Mn₄Au₂CSb (space group P3̄m1) by ML-r2SCAN => universal anisotropy index A^U 0.30
CrCuPt₂ (space group Cmme) by ML-r2SCAN => universal anisotropy index A^U 0.61
Hf₃Zn (space group P6₃/mmc) by ML-r2SCAN => universal anisotropy index A^U 0.221
KBi₄F₁₃ (space group I4̄) by ML-r2SCAN => universal anisotropy index A^U 0.214
Eu₂SiS₄ (space group P2₁) by ML-r2SCAN => universal anisotropy index A^U 0.37
Zr₃Pd₂Ge₃ (space group Cmcm) by ML-r2SCAN => universal anisotropy index A^U 0.266
Pr₂MnO₄ (space group P4₂/ncm) by ML-r2SCAN+U => universal anisotropy index A^U 0.83
LaYRhGe (space group Amm2) by ML-r2SCAN => universal anisotropy index A^U 0.63
Hf₂WAl₃ (space group R3̄m) by ML-r2SCAN => universal anisotropy index A^U 0.076
LaZr6Zn4Ni2N3 (space group R3m) by ML-r2SCAN => universal anisotropy index A^U 0.083
Y8NbGeAs2Se (space group P312) by ML-r2SCAN => universal anisotropy index A^U 0.35
CdZnO₂ (space group Cm) by ML-r2SCAN => universal anisotropy index A^U 1.26
ScHfBi₄Ga₂ (space group P6̄m2) by ML-r2SCAN => universal anisotropy index A^U 0.43
Tb₂Mg₂Al (space group Immm) by ML-r2SCAN => universal anisotropy index A^U 0.98
Ni₃In₂Zn (space group P4/mmm) by ML-r2SCAN => universal anisotropy index A^U 4.5
CaNiSc (space group I4/mcm) by ML-r2SCAN => universal anisotropy index A^U 1.08
Mg₂Ir₆B (space group P2/m) by ML-r2SCAN => universal anisotropy index A^U 0.45
Th(CN2)2 (space group R-3) by ML-r2SCAN => universal anisotropy index A^U 6.0
ScZnGaAl₂ (space group I4mm) by ML-r2SCAN => universal anisotropy index A^U 0.29
CdIn₂GeAs₄ (space group I4̄2m) by ML-r2SCAN+rVV10 => universal anisotropy index A^U 0.73
Pd₂VTe₆ (space group C2/m) by ML-r2SCAN+rVV10 => universal anisotropy index A^U 2.31
YAl₂AgPt₂ (space group P3̄m1) by ML-r2SCAN => universal anisotropy index A^U 0.51
La₂Cu₃Si (space group R3̄m) by ML-r2SCAN => universal anisotropy index A^U 0.72
ErVSi₃ (space group P6₃/mmc) by ML-r2SCAN => universal anisotropy index A^U 0.099